| Crystal | Space group | Case | Method | Remark | Result |
|---|---|---|---|---|---|
| Ca2Nb2O7 | Fd-3m | Ca migration by the vacancy mechanism, charge: 2, path: the easiest | ML-r²SCAN on a learned potential's paths | - | migration barrier 1.9 eV |
| TaNb9O | P4/mmm | - | ML-r²SCAN+rVV10 | - | predicted band gap 0.0 eV |
| lanthanum hafnate | Fd-3m | gallium substituting for lanthanum (Ga_La) | ML-DD-RSH-CAM | further charges may be stable | transition level above valence band (0/-1) 5.3 eV |
| amorphous Ge42Sb28Te30 | - | - | ML-r²SCAN+rVV10 | a learned potential made the glass | density 5.7 g/cm³ |
| K2ZnP2O7 | P42/mnm | - | ML-r²SCAN | - | mean electron effective mass 0.5 m_e |
| Sr2NiBN3 | P4/mmm | Ni_Sr + Sr_Ni antisite pair, charge: 0 | ML-r²SCAN | - | energy to exchange two nearby atoms 5.5 eV |
| ScNi4Te8 | R-3m | neutral nickel-site vacancy (V_Ni), Ni-rich conditions | ML-r²SCAN | - | formation energy 1.0 eV |
| Sc | P63/mmc | dilute Al solute | ML-r²SCAN | - | heat of solution from its element -1.0 eV |
| β-(AlxGa1−x)2O3 (x = 0.625)/β-(AlxIn1−x)2O3 (x = 0.75) heterostructure (substrate: β-Al0.75Ga1.25O3(010)) | - | - | an ML model of a dielectric-dependent hybrid+SOC | this method failed a lab check | hole barrier from the first layer into the second 0.2 eV |
| 2L-InGeS3 | - | - | ML-r²SCAN+rVV10 | this method failed a lab check | work of separation 0.25 J/m² |
| W18.1Hf6.13Zr4.09Si0.88O59.48N11.33 glass | - | - | ML-r²SCAN with HSE06's shift | a learned potential made the glass; this method failed a lab check | predicted Tauc gap 3.6 eV |
| PdSn2 | Pa-3 | - | ML-PBEsol+SOC | - | phonon-limited resistivity at 300 K 22 μΩ cm |